These calculated values have been blurred a little, so none is exact.

The approximate DFT (r2SCAN) result for the shift in band alignment of In0.5Al0.5P with respect to In0.5Ga0.5P of the In0.5Al0.5P/In0.5Ga0.5P(001) heterostructure with an interfacial P atom replaced by Sb (1.55×10¹⁴ per cm²) is about -0.02 eV.
For boron substituted for gallium or indium at the interface between In0.5Ga0.5P and the GaAs(001) substrate (0.78×10¹⁴ per cm²), approximate DFT (r2SCAN) gives the shift in band alignment of In0.5Ga0.5P with respect to GaAs as about 0.01 eV.
At the approximate hybrid DFT (HSE06) level, the band offset shift (Si0.5Ge0.5 − Ge) for the Si0.5Ge0.5/Ge(001) heterojunction with an interfacial Ge or Si atom replaced by Sn (1.55×10¹⁴ per cm²) (remark: the alloy is an ordered stand-in) is -0.02 eV.
For Sn_Ge or Sn_Si at the Si0.5Ge0.5/Si(110) interface (1.19×10¹⁴ per cm²) (remark: the alloy is an ordered stand-in), approximate hybrid DFT (HSE06) gives the band offset shift (Si0.5Ge0.5 − Si) as 0.02 eV.
